Surrogate-model predictions

Within estimated r2SCAN+rVV10, the AlGa3N4(010) [wurtzite (11-20)]/NaMgF3(010) interface is found to have an interfacial work of separation of 1.6 J m⁻².
the Hf2S(10-10)/AgScSe2(10-10) interface was studied in estimated r2SCAN+rVV10 (remark: this method failed a lab check: work of separation), where its interfacial work of separation equals 1.8 J m⁻².
the YN(100)/HoN(100) interface was studied in estimated r2SCAN+rVV10, where its interfacial work of separation equals 2.6 J m⁻².
Within estimated r2SCAN+rVV10, P21/c MoO2(100) on R-3m KLaTe2(0001) (remark: this method failed a lab check: work of separation) is found to have an interfacial work of separation of 0.3 J m⁻².
Within estimated r2SCAN+rVV10, the Ag(110)/Sc2O2S(0001) interface (remark: this method failed a lab check: work of separation) is found to have an interfacial work of separation of 0.7 J m⁻².
the MgNb2O6(100)/InF3(01-12) interface was studied in estimated r2SCAN+rVV10, where its interfacial work of separation equals 1 J m⁻².
R-3m HgIn(11-20) on Pn-3m SiC2N4(100) was studied in estimated r2SCAN+rVV10 (remark: this method failed a lab check: work of separation), where its interfacial work of separation equals 1.1 J m⁻².
the BaAu2O4(110)/YAlO3(110) interface was studied in estimated r2SCAN+rVV10, where its interfacial work of separation equals 1.6 J m⁻².
the Cr3Si(110)/Bi(01-12) interface was studied in estimated r2SCAN+rVV10, where its interfacial work of separation equals 3.1 J m⁻².
Within estimated r2SCAN+rVV10, P-4m2 AlInAs2(112) [zincblende (110)] on F-43m GaAs(110) is found to have an interfacial work of separation of 1.7 J m⁻².
Within estimated r2SCAN+rVV10, I4/mmm Ba2ZnN2(001) on R-3m LaCuO2(01-12) is found to have an interfacial work of separation of 0.7 J m⁻².
Within estimated r2SCAN+rVV10, the MoN(10-11)/TaRu(111) interface is found to have an interfacial work of separation of 4.1 J m⁻².
Within estimated r2SCAN+rVV10, P63/mmc Nb2AlC(10-10) on Fd-3m TiW(100) [bcc (100)] is found to have an interfacial work of separation of 2.7 J m⁻².
Within estimated r2SCAN+rVV10, the PdTe2(0001)/Zn(0001) interface is found to have an interfacial work of separation of 0.8 J m⁻².
Within estimated r2SCAN+rVV10, P4/mmm NbRu(101) on P-3m1 SnS2(0001) (remark: this method failed a lab check: work of separation) is found to have an interfacial work of separation of 3.3 J m⁻².
Within estimated r2SCAN+rVV10, the Ti3O(0001)/Ti3Al(0001) interface is found to have an interfacial work of separation of 4.7 J m⁻².
Within estimated r2SCAN+rVV10, the Pb(110)/cubic CuI(100) interface (remark: this method failed a lab check: work of separation) is found to have an interfacial work of separation of 0.5 J m⁻².
Within estimated r2SCAN+rVV10, the Ir3Si(001)/LuPd(100) interface is found to have an interfacial work of separation of 5.1 J m⁻².
the Nb3Pt(100)/PrH2(110) interface was studied in estimated r2SCAN+rVV10, where its interfacial work of separation equals 2.4 J m⁻².
the Rh2P(110)/TaN(11-20) [P-62m] interface was studied in estimated r2SCAN+rVV10, where its interfacial work of separation equals 1.9 J m⁻².
Within estimated r2SCAN+rVV10, the Co2MnSn(110)/TaN(10-10) [P-6m2] interface is found to have an interfacial work of separation of 2.4 J m⁻².
Within estimated r2SCAN+rVV10, the NiF2(100)/K2PdCl4(100) interface is found to have an interfacial work of separation of 0.2 J m⁻².
P63/mmc Zr(0001) on P63/mmc CrSb(10-10) was studied in estimated r2SCAN+rVV10, where its interfacial work of separation equals 3 J m⁻².
Within estimated r2SCAN+rVV10, the LiTl(110)/trigonal SiO2(10-10) interface (remark: this method failed a lab check: work of separation) is found to have an interfacial work of separation of 2.4 J m⁻².